Surrogate-model predictions

When orthorhombic NiSi(011) deposited on cubic TmAu(110) is calculated with ML-estimated r2SCAN+rVV10, the work of separation is 2.86 J/m².
We ran ML-estimated r2SCAN+rVV10 on tetragonal InBi(001) deposited on tetragonal Cu2ZnGeSe4(001) (remark: this method failed a lab check: work of separation) and found that its work of separation is 0.38 J/m².
We ran ML-estimated r2SCAN+rVV10 on orthorhombic NiGe(011) deposited on α-Co2Si(100) and found that its work of separation is 3.57 J/m².
We ran ML-estimated r2SCAN+rVV10 on tetragonal Nb21S8(100) deposited on tetragonal Hf2Ge(101) and found that its work of separation is 3.11 J/m².
We ran ML-estimated r2SCAN+rVV10 on cubic LaH2(111) deposited on cubic NaBr(100) (remark: this method failed a lab check: work of separation) and found that its work of separation is 0.37 J/m².
We ran ML-estimated r2SCAN+rVV10 on Pnma Sb2S3(100) on Pm-3m SrTiO3(110) and found that its work of separation is 0.58 J/m².
We ran ML-estimated r2SCAN+rVV10 on cubic La(111) deposited on orthorhombic InGaN2(010) [wurtzite (10-10)] (remark: this method failed a lab check: work of separation) and found that its work of separation is 3.08 J/m².
When orthorhombic ZrSi(111) deposited on cubic ScNiBi(110) is calculated with ML-estimated r2SCAN+rVV10 (remark: this method failed a lab check: work of separation), the work of separation is 2.13 J/m².